Learned estimates of DFT results for possibly hypothetical materials (not calculations):

When a pair of Ce_Zr and Zr_Ce antisite defects in Ce3ZrO7 (Cmcm) (charge: 0) is calculated with ML-r²SCAN+U, the energy cost of swapping two nearby atoms is 0.4 eV. We ran ML-r2SCAN on a pair of Ni_Mn and Mn_Ni antisite defects in Mn4Ni2O (Fd-3m) (charge: 0) and found that its energy cost of swapping two nearby atoms is 0.5 eV. When a pair of Bi_Ba and Ba_Bi antisite defects in BaBi2O4 (C2/c) (charge: 0) is calculated with ML-r²SCAN+U, the energy cost of swapping two nearby atoms is 1.2 eV. When a pair of Hf_Sn and Sn_Hf antisite defects in HfSn (Fd-3m) (charge: 0) is calculated with ML-r2SCAN, the energy cost of swapping two nearby atoms is 2.6 eV. We ran ML-r2SCAN on a pair of Mg_As and As_Mg antisite defects in Na2Mg2AsP (P4mm) (charge: 0) and found that its energy cost of swapping two nearby atoms is 4.3 eV. When a pair of Pd_Sb and Sb_Pd antisite defects in LaPdSb2 (P4/nmm) (charge: 0) is calculated with ML-r²SCAN+rVV10, the energy cost of swapping two nearby atoms is 2.0 eV. We ran ML-r²SCAN+rVV10 on Pb and Te on each other's sites in PbIn2Te4 (Cccm) (charge: 0) and found that its energy cost of swapping two nearby atoms is 2.2 eV. We ran ML-r2SCAN on a pair of Ho_Re and Re_Ho antisite defects in Ho2ReO5 (P4/n) (charge: 0) and found that its energy cost of swapping two nearby atoms is 5.4 eV. We ran ML-r2SCAN on a pair of Pd_Pt and Pt_Pd antisite defects in Pd3PtGe2 (Ibam) (charge: 0) and found that its energy cost of swapping two nearby atoms is 0.4 eV. When a pair of La_Y and Y_La antisite defects in Y3La5O12 (Ia-3d) (charge: 0) is calculated with ML-r2SCAN, the energy cost of swapping two nearby atoms is 0.0 eV. We ran ML-r2SCAN on a pair of S_Sr and Sr_S antisite defects in Sr2MgCd3Fe3S2O7 (P-1) (charge: 0) and found that its energy cost of swapping two nearby atoms is 5.2 eV. We ran ML-r2SCAN on a pair of Al_Mg and Mg_Al antisite defects in Mg4Al6O13 (I-43m) (charge: 0) and found that its energy cost of swapping two nearby atoms is 1.2 eV. When a pair of Si_Mg and Mg_Si antisite defects in superhydrous phase B (Mg10Si3O14(OH)4) (Pnnm) (charge: 0) is calculated with ML-r2SCAN, the energy cost of swapping two nearby atoms is 4.1 eV. We ran ML-r²SCAN+rVV10 on Ga and Al on each other's sites in Al3GaSb4 (P-43m) (charge: 0) and found that its energy cost of swapping two nearby atoms is -0.1 eV. We ran ML-r²SCAN+rVV10 on a pair of As_Se and Se_As antisite defects in LaAsSe (Pnma) (charge: 0) and found that its energy cost of swapping two nearby atoms is 1.7 eV. When a pair of Al_Cu and Cu_Al antisite defects in copper aluminate spinel (charge: 0) is calculated with ML-r2SCAN, the energy cost of swapping two nearby atoms is 0.9 eV. We ran ML-r2SCAN on Ca and Zr on each other's sites in Ca5Zr2N6 (C2/m) (charge: 0) and found that its energy cost of swapping two nearby atoms is 1.0 eV. When a pair of B_Ir and Ir_B antisite defects in Sr7Ir12B12 (R-3m) (charge: 0) is calculated with ML-r2SCAN, the energy cost of swapping two nearby atoms is 2.6 eV. We ran ML-r2SCAN on a pair of Al_Fe and Fe_Al antisite defects in Al8Fe49Ag7 (Immm) (charge: 0) and found that its energy cost of swapping two nearby atoms is -0.3 eV. When a pair of Al_Si and Si_Al antisite defects in AlTi4Si2N8 (P6_3mc) (charge: 0) is calculated with ML-r2SCAN, the energy cost of swapping two nearby atoms is -0.6 eV. We ran ML-r²SCAN+rVV10 on a pair of Ba_Sb and Sb_Ba antisite defects in Ba3SbN (P6_3/mmc) (charge: 0) and found that its energy cost of swapping two nearby atoms is 6.6 eV. When a pair of Bi_Ca and Ca_Bi antisite defects in Ca2Bi2O2Se3 (C2/m) (charge: 0) is calculated with ML-r2SCAN, the energy cost of swapping two nearby atoms is 0.5 eV. We ran ML-r2SCAN on a pair of Fe_Al and Al_Fe antisite defects in Ta2Fe3AlSb (Pnma) (charge: 0) and found that its energy cost of swapping two nearby atoms is 1.5 eV. We ran ML-r2SCAN on Ga and Fe on each other's sites in Fe3Ga5O12 (Ia-3d) (charge: 0) and found that its energy cost of swapping two nearby atoms is 0.8 eV. We ran ML-r2SCAN on a pair of Li_Nb and Nb_Li antisite defects in lithium niobate (P-1) (charge: 0) and found that its energy cost of swapping two nearby atoms is 2.0 eV. When a pair of Al_Nb and Nb_Al antisite defects in Nb2RuAl (Fm-3m) (charge: 0) is calculated with ML-r2SCAN, the energy cost of swapping two nearby atoms is 0.1 eV. We ran ML-r2SCAN on a pair of Bi_P and P_Bi antisite defects in bismuth phosphide (P-1) (charge: 0) and found that its energy cost of swapping two nearby atoms is 1.0 eV. We ran ML-r2SCAN on a pair of As_Se and Se_As antisite defects in ArNdAsSe3 (P4/m) (charge: 0) and found that its energy cost of swapping two nearby atoms is 1.5 eV. We ran ML-r2SCAN on a pair of Zn_Ca and Ca_Zn antisite defects in Ca2Zn7 (Cmcm) (charge: 0) and found that its energy cost of swapping two nearby atoms is 1.8 eV. When a pair of N_Mg and Mg_N antisite defects in Mg2O(CN2) (R-3m) (charge: 0) is calculated with ML-r2SCAN, the energy cost of swapping two nearby atoms is 8.1 eV. When a pair of Be_Zr and Zr_Be antisite defects in BeScZr2C4 (Imma) (charge: 0) is calculated with ML-r2SCAN, the energy cost of swapping two nearby atoms is 3.2 eV. We ran ML-r2SCAN on a pair of Ni_La and La_Ni antisite defects in La2MgNi6BC2 (I4/mmm) (charge: 0) and found that its energy cost of swapping two nearby atoms is 4.2 eV.